# Properties predicted by machine learning

We ran ML-DFT-r2SCAN on La2Hf2O7 (Fd-3m) and found that its high-frequency dielectric constant is 4.32. We ran ML-DFT-r2SCAN on tetragonal Cd2I5In (#140) and found that its optical dielectric constant calculated with r2SCAN is 5.45. We ran ML-r²SCAN+U and HSE06 on RaNi2O3 (Immm) and found that its high-frequency dielectric constant is 4.82. We ran ML-DFT-HSE06 on monoclinic Ca5MgO6 (#12) and found that its high-frequency dielectric constant is 3.34. We ran ML-r²SCAN and HSE06 on hexagonal FKO3W (#174) and found that its high-frequency dielectric constant is 3.04. When Li2Zn2W2O9 (P-3c1) is calculated with ML-DFT-r2SCAN, the optical dielectric constant calculated with r2SCAN is 4.51. When monoclinic MoN3Na3 (#9) is calculated with ML-DFT-r2SCAN, the optical dielectric constant calculated with r2SCAN is 4.64. When hexagonal Ga2O4Sr (#173) is calculated with ML-DFT-HSE06, the high-frequency dielectric constant is 3.01. When tetragonal Al8CaCsLaMg8N16Sr (#82) is calculated with ML-DFT-r2SCAN, the optical dielectric constant calculated with r2SCAN is 4.92. When orthorhombic CuS4YZr (#74) is calculated with ML-DFT-r2SCAN, the optical dielectric constant calculated with r2SCAN is 9.4. We ran ML-DFT-HSE06 on trigonal B7ClFe3O13 boracite and found that its high-frequency dielectric constant is 3.07. When triclinic As3BiO6 (#2) is calculated with ML-DFT-HSE06, the high-frequency dielectric constant is 3.94.